# ML estimates

Y3RhAg2Ca3 in C2/m; ML-DFT (r2SCAN); shear modulus 15.6 GPa
FeMo2PdO8 in P-4m2; ML-DFT (r2SCAN); shear modulus 27.1 GPa